Estimated by a model fitted to DFT

With ML-r2SCAN meta-GGA, we obtain for interstitial Co (Co_i) diffusion in cubic carbon (C) (space group Fd-3m, #227) (diamond-cubic, q=+3) a migration barrier of 1.83 eV.

With ML-predicted r2SCAN meta-GGA, we obtain for interstitial Sb (Sb_i) diffusion in tetragonal germanium dioxide (GeO2) (space group P42/mnm, #136) (rutile, q=+3) a migration barrier of 1.84 eV.